Machine-learning estimates, not calculations

## Na (111) [Im3̄m]/TaN (100) [Fm3̄m] interface
surrogate r2SCAN+rVV10 results
work of separation: 0.64 J/m²

## I4/mmm TiAl3(101) on Pm-3m ScRh3(100)
surrogate r2SCAN+rVV10 results
work of separation: 5.18 J/m²

## NbN (101̄1) [P6̄m2]/CaTi₂O₄ (021) [Cmcm] interface
surrogate r2SCAN+rVV10 results
work of separation: 3.66 J/m²

## Ba₃MgNb₂O₉ (0001) [P3̄m1]/SiGe (110) [F4̄3m] interface
surrogate r2SCAN+rVV10 results
work of separation: 1.12 J/m²

## Ni(111) on V2C(110) (ζ-Fe2N structure)
surrogate r2SCAN+rVV10 results
remark: this method has passed no lab check, and failed one on pairs that react
work of separation: 4.24 J/m²

## BaNbO₃ (100) [Pm3̄m]/Pt₂Si (101) [I4/mmm] interface
surrogate r2SCAN+rVV10 results
work of separation: 1.78 J/m²

## I4/mcm Hf2Ge(211) on Pm-3n V3Ge(100)
surrogate r2SCAN+rVV10 results
work of separation: 3.73 J/m²

## P63/mmc C(0001) on Fd-3m TiW(110) [bcc (110)]
surrogate r2SCAN+rVV10 results
work of separation: 1.45 J/m²

## NiB (010) [Cmcm]/YB₆ (110) [Pm3̄m] interface
surrogate r2SCAN+rVV10 results
work of separation: 3.06 J/m²

## Cmcm ZrTe5(010) on P4/mmm FePt(101)
surrogate r2SCAN+rVV10 results
work of separation: 1.01 J/m²

## Xe (111) [Fm3̄m]/Bi₂Te₃ (0001) [R3̄m] interface
surrogate r2SCAN+rVV10 results
work of separation: 0.18 J/m²

## PtGe₂ (010) [Pnnm]/ScPtSb (110) [F4̄3m] interface
surrogate r2SCAN+rVV10 results
remark: this method failed a lab check: work of separation
work of separation: 1.87 J/m²

## K₃Bi (101̄0) [P6₃/mmc]/LaYO₃ (110) [Pnma] interface
surrogate r2SCAN+rVV10 results
work of separation: 0.73 J/m²

## Ni₂B (211) [I4/mcm]/WC (101̄1) [P6̄m2] interface
surrogate r2SCAN+rVV10 results
work of separation: 4.79 J/m²

## Cmce Ba2PdF6(100) on Fm-3m NaCl(100)
surrogate r2SCAN+rVV10 results
work of separation: 0.44 J/m²

## PtSn₂ (111) [Fm3̄m]/Ag (110) [Fm3̄m] interface
surrogate r2SCAN+rVV10 results
work of separation: 1.75 J/m²